Neural-network predictions for materials that may not exist.

Formula & Theory & Remark & Separation work [J/m2] \\
\hline
SrF2(110) on InAs(110) & ML-r2SCAN+rVV10 & this method failed a lab check & 0.5 \\
CoPt(001) on monoclinic MoO2(10-1) & ML-r2SCAN+rVV10 & this method failed a lab check & 2.6 \\
BaTe2(112) on Ni3S2(01-12), fit 2 & ML-r2SCAN+rVV10 & this method failed a lab check & 1.1 \\
Cmcm NiB(010) on P-6m2 MoP(10-10) & ML-r2SCAN+rVV10 & this method failed a lab check & 2.4 \\
CaH2(100) on MgF2(100) & ML-r2SCAN+rVV10 & this method failed a lab check & 1.1 \\
Ba3SnO(100) on Cu3TaSe4(110) & ML-r2SCAN+rVV10 & this method failed a lab check & 1.3 \\
Bi(0001) on Ca4Al6O13(100) & ML-r2SCAN+rVV10 & this method failed a lab check & 0.4 \\
TbN(100) on Nd2O2Se(01-11) & ML-r2SCAN+rVV10 & this method failed a lab check & 0.9 \\
P212121 KAs(001) on C2/m As2Te3(001) & ML-r2SCAN+rVV10 & this method failed a lab check & 0.5 \\
MgPSe3(0001) on rhombohedral Al2O3(11-23) & ML-r2SCAN+rVV10 & this method failed a lab check & 0.4 \\
KN3(112) on PtTe2(0001) & ML-r2SCAN+rVV10 & this method failed a lab check & 0.3 \\
CdSnAs2(100) on InSb(110) & ML-r2SCAN+rVV10 & this method failed a lab check & 0.8 \\
hexagonal NbN(10-10) on PrSF(001) & ML-r2SCAN+rVV10 & this method failed a lab check & 0.5 \\
Fm-3m SrF2(111) on R-3m KLaO2(10-14) & ML-r2SCAN+rVV10 & this method failed a lab check & 0.5 \\
Ti2AlN(0001) on MnSe2(010) [Pnnm], fit 2 & ML-r2SCAN+rVV10 & this method failed a lab check & 3.6 \\
body-centered cubic W(110) on Li2PdO2(001), fit 2 & ML-r2SCAN+rVV10 & this method failed a lab check & 1.9 \\